Machine-learning estimates, not calculations

{"compound": "Cmcm YGe(001) on Pm-3m TiIr3(100)", "method": "ML-predicted r2SCAN+rVV10", "interfacial work of separation [J m-2]": 3.77}
{"compound": "scandium trialuminide (110) grown on nickel ferrite (100) [spinel (110)]", "method": "ML-predicted r2SCAN+rVV10", "remark": "this method failed a lab check: work of separation", "interfacial work of separation [J m-2]": 2.83}
{"compound": "copper gallium telluride (110) grown on zinc tin arsenide (110)", "method": "ML-predicted r2SCAN+rVV10", "interfacial work of separation [J m-2]": 1.24}
{"compound": "F-43m LiZnN(100) on P4/nmm BaHI(001)", "method": "ML-predicted r2SCAN+rVV10", "interfacial work of separation [J m-2]": 0.26}
{"compound": "niobium(100) grown on CaCd2As2(10-11)", "method": "ML-predicted r2SCAN+rVV10", "remark": "this method failed a lab check: work of separation", "interfacial work of separation [J m-2]": 2.25}
{"compound": "Fm-3m VN(100) on Imma Zn2SnO4(010) [spinel (110)]", "method": "ML-predicted r2SCAN+rVV10", "remark": "this method failed a lab check: work of separation", "interfacial work of separation [J m-2]": 2.44}
{"compound": "Cmcm TaB(010) on F-43m CdTe(110)", "method": "ML-predicted r2SCAN+rVV10", "remark": "this method failed a lab check: work of separation", "interfacial work of separation [J m-2]": 2.21}
{"compound": "Fm-3m CoSi2(111) on P63mc ZnO(0001)A", "method": "ML-predicted r2SCAN+rVV10", "remark": "this method failed a lab check: work of separation", "interfacial work of separation [J m-2]": 2.44}